Estimates for ideal, clean interfaces

{"formula": "tetragonal CuAlS2(110) with a hexagonal CuS(0001) overlayer", "xc": "ML-r2SCAN+rVV10", "remark": "this method failed a lab check: work of separation", "separation work [J m⁻²]": 0.8}
{"formula": "Pmmn RuB2(001) on Im-3m Ta(100)", "xc": "ML-r2SCAN+rVV10", "separation work [J m⁻²]": 4.5}